# ML estimates for possibly hypothetical materials (not calculations)

## amorphous Sn36Mg28Zr24Zn12 oxide
ML-r²SCAN+rVV10 results
remark: a learned potential made the glass
formation energy: -2.53 eV/atom

## Ta2Ti5C4O2 (Pm), (10-2) surface
ML-RPBE results
adsorption energy of H by RPBE: -0.56 eV

## Pb(001) on a Li2O(110) (antifluorite type) substrate
ML-r²SCAN+rVV10 with HSE06 band edges results
electron barrier: 3.84 eV

## TaNi3 contact on SiGe(110)
ML-r²SCAN with HSE06 band edges results
remark: this method failed a lab check
electron barrier: 0.65 eV

## orthorhombic Pd3Pt6RhSn2Sb6 (0 1 1) (Cmcm)
ML-r2SCAN results
adsorption energy of H by r2SCAN: -0.36 eV

## rhombohedral Y2Hg2Se (R-3m)
ML-r2SCAN results
energy of formation: -1.06 eV/atom

## BaSnO3 (Pnma), K on Ba's site
ML-r²SCAN with HSE06 band edges results
remark: further charges may be stable
transition level above valence band (0/-1): 0.62 eV

## amorphous Ge–Si–S (24 at.% Ge, 40 at.% Si and 36 at.% S)
ML-r²SCAN with HSE06's shift results
remark: a learned potential made the glass; this method failed a lab check
predicted Tauc gap: 1.31 eV

## amorphous Ga–Ge–As–Se–S (13 at.% Ga, 22 at.% Ge, 30 at.% As, 19 at.% Se and 16 at.% S)
ML-r²SCAN+D3 results
remark: a learned potential made the glass
formation energy: -0.18 eV/atom

## FeB4 contact on AlAs(110)
ML-r²SCAN with HSE06 band edges results
remark: this method failed a lab check
electron barrier: 0.69 eV

## CuAu(101) on Sr-ended SrMoO3(001) (cubic perovskite structure)
ML-r²SCAN+rVV10 results
remark: this method failed a lab check
work of separation: 1.31 J/m²

## Ga(010) on a MgO(110) (rock salt type) substrate
ML-r²SCAN+rVV10 results
remark: this method failed a lab check
work of separation: 1.54 J/m²